Machine-learning estimates, not calculations

Ag2BaSnSe4(010)/CaMg2Sb2(10-11) stack by ML-r2SCAN+rVV10 => work of separation (WoS) 0.41 J m-2
I4/mcm W2B(001) on Pm-3m NdZn(100) by ML-r2SCAN+rVV10 => work of separation (WoS) 3.71 J m-2
Fm-3m Tl2PtCl6(110) on Pm-3m Ca3SnO(110) by ML-r2SCAN+rVV10 => work of separation (WoS) 1.82 J m-2
SrPd5(10-10)/SnSe(010) (Cmcm) stack by ML-r2SCAN+rVV10 (remark: this method failed a lab check: work of separation) => work of separation (WoS) 1.82 J m-2
La4Ti3O12(0001)/GaS(0001) stack by ML-r2SCAN+rVV10 => work of separation (WoS) 0.36 J m-2
Co2Al9(101)/hexagonal Co(10-10) stack by ML-r2SCAN+rVV10 => work of separation (WoS) 3.81 J m-2
Co2MnSi(110)/KNiF3(100) stack by ML-r2SCAN+rVV10 (remark: this method failed a lab check: work of separation) => work of separation (WoS) 1.1 J m-2
TmIn3(100)/Ca3SiO(100) stack by ML-r2SCAN+rVV10 (remark: this method failed a lab check: work of separation) => work of separation (WoS) 1.41 J m-2